nickel cadmium carbide Ni₃CdC (Pm3̄m, no. 221), (111) surface plane / ML-r²SCAN / adsorption energy of H by r2SCAN: -0.79 eV
amorphous B88Ti12 oxide / ML-r²SCAN+rVV10 (remark: a learned potential made the glass) / Young's modulus: 37.3 GPa